## IrMoP (space group No. 62)
ML-DFT (r2SCAN) results
C12: 209 GPa